# Properties predicted by machine learning for materials that may not exist (not first-principles results)

Calculations on BaAs2O6 [C2/m] with ML-HSE06 yield a predicted electronic band gap of 5.29 eV.
Calculations on HfGe2(010) [Cmcm] on an Y2Ti2O7(100) [Fd-3m] substrate with ML-r2SCAN+rVV10 (remark: this method failed a lab check) yield a work of separation W_sep of 1.51 J m-2.
Calculations on amorphous 75.4Al2O3-24.6ZrO2 (mol%) with ML-r2SCAN+rVV10 (remark: a learned potential made the glass) yield a modulus of elasticity of 157 GPa.
With ML-r2SCAN, we obtain for Sn27Ag3CuZn6Ca3 [P4/mmm, No. 123] an enthalpy of formation of -0.01 eV per atom.
With an ML model of a learned potential, we obtain for a-S46Si14Sb32Se8 a mass density (ρ) of 3.52 g cm⁻³.
Calculations on the Sc3Au/HfO2 interface, with 2 O/nm² at the interface with ML-r2SCAN (remark: a learned potential made the glass; this method failed a lab check) yield an effective work function (EWF) of 3.39 eV.
Calculations on MoInBa2O6 [I4/mmm, No. 139] with ML-r2SCAN yield a predicted electronic band gap of 0.42 eV.
With ML-r2SCAN+rVV10 with HSE06 band edges, we obtain for the RuAl(110)/Ga2O3(100) (β-gallia type) interface an Ec − EF at the interface of 0.32 eV.
Calculations on HfBaSeS2 [P4/mmm, No. 123] with ML-HSE06 yield a predicted electronic band gap of 1.23 eV.
With ML-r2SCAN, we obtain for MnPtZn [Imm2] a shear modulus G of 57 GPa.
With ML-r2SCAN, we obtain for O-terminated diamond(110) contacted by PtSn4 a specific interfacial energy of 0.96 J m-2.
With ML-r2SCAN+rVV10 with HSE06 band edges, we obtain for an AuSn4(001) [Ccce]/AlN(11-20) [P63mc] stack, lattice match 3 (remark: this method failed a lab check) an Ec − EF at the interface of 2.69 eV.
Calculations on Ga2Cu3Y [Pnnm, No. 58] with ML-r2SCAN yield a shear modulus G of 58 GPa.
Calculations on AlFeBWOF9 [C2/c] with ML-r2SCAN+U yield a B0 of 42.7 GPa.
With ML-HSE06, we obtain for Ni2Se3O12 [P42/nmc] a predicted electronic band gap of 0.93 eV.
With ML-r2SCAN, we obtain for indium phosphate(110) surface [Pnma, No. 62] an ionization potential (IP) of 7.84 eV.